{"compound": "tavorite LiMn(PO₄)(OH)", "method": "ML-r2SCAN+U", "hole eff. mass [m_0]": 4.3}
{"compound": "BCr(PO₄)₂", "space_group": "No. 147", "system": "300 K", "method": "ML-r2SCAN+U", "κ_lat without phonon-isotope scattering [W/m·K]": 12.9}
{"compound": "amorphous Al₂O₃–MgO–HfO₂–La₂O₃ (31.9 mol% Al₂O₃, 36.9 mol% MgO, 21.3 mol% HfO₂, 9.9 mol% La₂O₃)", "method": "ML-r2SCAN+rVV10", "remark": "a learned potential made the glass", "elastic modulus (E) [GPa]": 123}
{"compound": "TlPt₂Se₃", "space_group": "No. 164", "system": "P substitutional on Se", "method": "ML-HSE06", "remark": "further charges may be stable", "(0/-) level relative to the valence band maximum [eV]": 0.44}
{"compound": "YZn₃ contact on Si(001), with C segregated at the interface", "method": "ML-r2SCAN", "interface energy E_int [J/m^2]": 0.73}
{"compound": "Ag₂MgSiS₄", "space_group": "No. 121", "method": "ML-r2SCAN+rVV10", "hole eff. mass [m_0]": 1.37}
{"compound": "KFeBr₄", "space_group": "No. 2", "method": "ML-r2SCAN+U+rVV10", "remark": "without LO-TO splitting", "highest phonon wavenumber at q = 0 (without LO–TO splitting) [cm⁻¹]": 291}
{"compound": "Rb₂HgO₂(001) (I4/mmm)/SnTe(100) (Fm3̄m)", "method": "ML-r2SCAN+rVV10 with HSE06 band edges", "valence band step from the substrate to the film [eV]": -0.34}
{"compound": "LaTe on GaN(0001)", "method": "ML-r2SCAN with HSE06 band edges", "remark": "this method failed a lab check", "Φ_Bn [eV]": 0.13}
{"compound": "Sc₂V₂Co₁₅B₂Ir", "space_group": "No. 35", "method": "ML-r2SCAN", "rigidity modulus [GPa]": 85}
{"compound": "KSiSbPS6", "space_group": "C2", "method": "ML-r2SCAN+rVV10", "average linear thermal expansivity at T = 300 K [ppm/°C]": 20.6}
{"compound": "CuAlSiSe₄", "space_group": "No. 82", "method": "ML-r2SCAN", "total (electronic + ionic) dielectric constant": 8.5}